Estimated by a model fitted to DFT

Task: estimate the estimated r2SCAN+rVV10 result for orthorhombic lead(II) oxide (100) covered by cubic lithium antimonide (111).
Answer: work of interfacial separation 0.36 J m⁻²

Q: What does estimated r2SCAN+rVV10 give for cubic LaRu2 (110) covered by orthorhombic BaPd (010)?
A: The work of interfacial separation is 1.72 J m⁻².

Task: estimate the estimated r2SCAN+rVV10 result for cubic zinc selenide (110) covered by orthorhombic palladium diselenide (001).
Answer: work of interfacial separation 0.3 J m⁻²

Task: estimate the estimated r2SCAN+rVV10 result for Pm-3m NiAl(110) on Fddd Sc2Te3(001) (remark: this method failed a lab check: work of separation).
Answer: work of interfacial separation 1.17 J m⁻²

Task: estimate the estimated r2SCAN+rVV10 result for cubic aluminum arsenide (110) covered by hexagonal silver aluminate (10-10).
Answer: work of interfacial separation 0.99 J m⁻²

Q: What does estimated r2SCAN+rVV10 give for P21/m HfS3(001) on Pca21 ZrO2(110)?
A: The work of interfacial separation is 0.62 J m⁻².

Q: What does estimated r2SCAN+rVV10 give for hexagonal Nb2AlC (10-10) covered by cubic tantalum (100)?
A: The work of interfacial separation is 2.94 J m⁻².

Task: estimate the estimated r2SCAN+rVV10 result for titanium disilicide (010) (Cmcm) covered by tetragonal diplatinum silicide (101).
Answer: work of interfacial separation 3.41 J m⁻²